Within ML-r2SCAN+U+rVV10, trigonal HgNpVI<sub>6</sub> (#149) is found to have a conduction-band effective mass of 11.0 m_0.

tetragonal Sr<sub>3</sub>GaAs<sub>3</sub> (#107) was studied in ML-r2SCAN+rVV10, where its conduction-band effective mass equals 0.41 m_0.

Within ML-r2SCAN+U, monoclinic Li<sub>4</sub>CoSiW<sub>3</sub>O<sub>12</sub> (#5) is found to have a conduction-band effective mass of 5.9 m_0.

Within ML-r2SCAN+rVV10, rhombohedral Rb<sub>3</sub>Sc<sub>2</sub>Cl<sub>9</sub> (#167) is found to have a conduction-band effective mass of 8.4 m_0.

Within ML-r²SCAN, NaLaSn (P3m1) is found to have a conduction-band effective mass of 0.43 m_0.

monoclinic nickel(II) molybdate (#12) was studied in ML-r2SCAN+U+rVV10, where its conduction-band effective mass equals 4.5 m_0.

orthorhombic Cs<sub>3</sub>Rb<sub>3</sub>Ca<sub>6</sub>Cd<sub>6</sub>As<sub>10</sub> (#44) was studied in ML-r2SCAN+rVV10, where its conduction-band effective mass equals 0.189 m_0.

tetragonal Hg<sub>2</sub>Cd<sub>3</sub>SeS<sub>4</sub> (#119) was studied in ML-r2SCAN+rVV10, where its conduction-band effective mass equals 0.087 m_0.

Zn(OH)2 (P-3m1) was studied in ML-r2SCAN+U+rVV10, where its conduction-band effective mass equals 0.36 m_0.

Within ML-r²SCAN, monoclinic Mg<sub>3</sub>RuO<sub>5</sub> (#12) is found to have a conduction-band effective mass of 6.3 m_0.

Within ML-r2SCAN+rVV10, Na2PdBr2Cl2 (Cmce) is found to have a conduction-band effective mass of 0.96 m_0.

monoclinic NaAg<sub>5</sub>F<sub>8</sub> (#5) was studied in ML-r²SCAN, where its conduction-band effective mass equals 8.5 m_0.

triclinic Re<sub>2</sub>TeSe<sub>2</sub>S (#2) was studied in ML-r2SCAN+rVV10, where its conduction-band effective mass equals 0.71 m_0.

Within ML-r2SCAN+rVV10, tetragonal KHF (#139) is found to have a conduction-band effective mass of 0.90 m_0.

Within ML-r2SCAN+rVV10, Be18H16Si4Pt (C2/c) is found to have a conduction-band effective mass of 0.74 m_0.

Within ML-r2SCAN+U, monoclinic MgCo<sub>6</sub>Ag<sub>2</sub>IrO<sub>14</sub> (#6) is found to have a conduction-band effective mass of 4.8 m_0.

Within ML-r2SCAN+rVV10, tetragonal Li<sub>2</sub>BeBr<sub>4</sub> (#121) is found to have a conduction-band effective mass of 0.39 m_0.

Within ML-r2SCAN+rVV10, orthorhombic InGa<sub>4</sub>S<sub>7</sub> (#31) is found to have a conduction-band effective mass of 6.8 m_0.

Within ML-r²SCAN, monoclinic Sr<sub>2</sub>PbHfSe<sub>6</sub> (#14) is found to have a conduction-band effective mass of 0.36 m_0.

Within ML-r2SCAN+rVV10, monoclinic C<sub>8</sub>H<sub>24</sub>Br<sub>2</sub>N<sub>4</sub> (#14) is found to have a conduction-band effective mass of 1.14 m_0.

Within ML-r²SCAN, rhombohedral Na<sub>4</sub>HgAs<sub>2</sub> (#166) is found to have a conduction-band effective mass of 0.248 m_0.

Within ML-r2SCAN+rVV10, monoclinic NaAuSe<sub>2</sub> (#14) is found to have a conduction-band effective mass of 0.68 m_0.

Within ML-r²SCAN, trigonal CsRbNa<sub>2</sub>Np<sub>2</sub>F<sub>12</sub> (#163) is found to have a conduction-band effective mass of 48 m_0.

CaLa2O4 (P42/mmc) was studied in ML-r²SCAN, where its conduction-band effective mass equals 0.74 m_0.